Machine-learning estimates, not calculations

hafnon, HfSiO4, Sn_Hf-Mn_i pair | estimated HSE06 | binding energy for all-neutral constituents: 0.71 eV
fluorite CeO2, Si_Ce substitutional defect directly beside a vacant O site | estimated HSE06 | binding energy (positive if they attract) (Si_Ce(0) + v_O(+1) → Si_Ce–v_O(+1)): 0.57 eV
wurtzite ZnO, nearest-neighbor pair of strontium replacing a zinc atom and a silicon atom occupying a zinc site | ML-HSE06 | binding energy (positive if they attract) (Si_Zn(+2) + Sr_Zn(0) → Si_Zn–Sr_Zn(+2)): 0.16 eV
monoclinic ZrO2, Si_Zr-N_i complex | estimated HSE06 (remark: shallow levels aren't counted) | ε(-2/-3) referenced to the valence band edge: 5.21 eV
ZnTe (space group F-43m), B on Zn's site next to interstitial vanadium (V, which isn't a vacancy) | ML-HSE06 | binding energy ((B_Zn-vanadium_i)²⁺ from B_Zn¹⁺ + vanadium_i¹⁺, positive = bound): 0.03 eV
wurtzite GaN, calcium in place of one gallium atom beside arsenic replacing a gallium atom | ML-estimated HSE06 | charge-conserving binding energy for As_Ga(0) + Ca_Ga(-1) → As_Ga–Ca_Ga(-1): 0.35 eV
silicon, Ga interstitial with charge +3 | ML-estimated HSE06 | activation energy for migration: 1.08 eV
rhombohedral LaAlO3 (space group R-3c), La_Al-Ni_i complex | ML-estimated HSE06 | binding energy for all-neutral constituents: 0.36 eV
β-Ga2O3, Cu on Ga's site next to Si on Ga's site | estimated HSE06 (remark: shallow levels aren't counted) | thermodynamic charge transition level (0/-1) from the valence band: 2.5 eV
β-Si3N4, one Ga atom in place of a host Si atom and Mg on the Si sublattice on neighbouring sites | ML-HSE06 | complex binding energy for total charge -1: 0.39 eV
anatase TiO2, F-on-O substitution and the In-on-Ti substitution side by side | ML-estimated HSE06 (remark: shallow levels aren't counted) | +1/0 level, VBM-referenced: 0.72 eV
Y3Al5O12, +2 state of the interstitial Ru atom, garnet | surrogate r2SCAN | long-range migration barrier: 1.45 eV
GaP (space group F-43m), Zr migration by the interstitial mechanism, zinc-blende, charge +1 | ML-estimated HSE06 | migration barrier: 1.87 eV
θ-Al2O3, C_Al-Si_O complex | estimated HSE06 | binding energy (positive if they attract) (C_Al(+1) + Si_O(+4) → C_Al–Si_O(+5)): 1.34 eV
monoclinic HfO2, 1NN complex of the O_i defect with La substituting for Hf | ML-HSE06 (remark: shallow levels aren't counted) | +1/0 level relative to the VBM: 1.22 eV
Cu2O (space group Pn-3m), O vacancy paired with one N atom in place of a host O atom at nearest-neighbour distance | surrogate HSE06 | binding energy with the Fermi level at the conduction band's bottom: 0 eV
4H-SiC, Cr on C's site next to Si on C's site | ML-HSE06 (remark: shallow levels aren't counted) | location of ε(+2/+1) above the valence band edge: 1.07 eV
zinc-blende CdTe, nearest-neighbor pair of substitutional Br on the Te sublattice and As in place of one Cd atom | ML-HSE06 (remark: shallow levels aren't counted) | ε(+2/0) referenced to the valence band edge: 0.77 eV
tetragonal SrTiO3, Be atom occupying a Sr site next to a Sb atom occupying a Sr site | ML-HSE06 | binding energy for Be_Sr(-1) + Sb_Sr(-1) → Be_Sr–Sb_Sr(-2): 0.3 eV
diamond-cubic Ge (space group Fd-3m), single As atom replacing Ge as a nearest neighbour of Te substituting for Ge | surrogate HSE06 | neutral complex dissociation energy: 0.29 eV
HfZrO4 (space group Pc), Ta_Hf-Ta_Hf pair, an ordered alloy | ML-predicted HSE06 | energy released by the reaction Ta_Hf(0) + Ta_Hf(0) → Ta_Hf–Ta_Hf(0): 0.23 eV
α-SnO, Sn vacancy paired with a Cu_i interstitial | estimated HSE06 | fixed-charge binding energy for v_Sn(-2) + Cu_i(+1) → v_Sn–Cu_i(-1): 1.61 eV
zinc-blende InP, H at an interstitial site next to one Be atom in an interstitial position | ML-HSE06 | binding energy (positive if they attract) (Be_i(+2) + H_i(-1) → Be_i–H_i(+1)): 1.8 eV
CaF2 (space group Fm-3m), -2 state of the Te_F–V_F complex, fluorite-type | estimated HSE06 | migration barrier: 3.06 eV
wurtzite AlN, extra Li atom between lattice sites as a nearest neighbour of one Li atom in an interstitial position | estimated HSE06 | association energy for Li_i(-1) + Li_i(+1) → Li_i–Li_i(0): 1.48 eV
rutile GeO2 (space group P42/mnm), manganese on the germanium site paired with a tantalum atom occupying a germanium site | surrogate HSE06 | binding energy for E_F pinned at mid-gap: 0.26 eV
zinc-blende ZnS, first-neighbour pair formed by the Se-on-S substitution and an interstitial O atom | ML-estimated HSE06 (remark: shallow levels aren't counted) | ε(+2/+1) above the valence band maximum: 0.07 eV
TaC, Y on C moving with a neighbouring V_C, rock-salt | surrogate r2SCAN | long-range migration barrier: 4.57 eV
InGaZnO4 (space group P2/m), nearest-neighbor pair of a Ti_Ga substitution and substitutional rhenium on the gallium sublattice, an ordered alloy | ML-estimated HSE06 | stabilization energy of the pair in Re_Ga(+2) + Ti_Ga(+1) → Re_Ga–Ti_Ga(+3): -0.46 eV
α-quartz SiO2 (space group P3221), nearest-neighbour pair of a single Ca atom replacing Si and an extra Li atom between lattice sites | ML-predicted HSE06 | energy lowering upon pairing, Ca_Si(-1) + Li_i(+1) → Ca_Si–Li_i(0): 1.92 eV
rutile SnO2, Fe_Sn-V_O complex | estimated HSE06 | neutral binding energy: 0.21 eV
hexagonal BN, P substituting for B as a nearest neighbour of a single Ta atom replacing B | estimated HSE06 (remark: shallow levels aren't counted) | location of ε(-1/-2) above the valence band edge: 5 eV